Estimates from a network trained on simulations for known or invented materials.

Crystal  Symmetry  Functional  Valence band maximum below the vacuum level [eV]
tetragonal Cu2HfHgTe4 (100)  P-42m, No. 111  ML-DFT-r2SCAN  4.94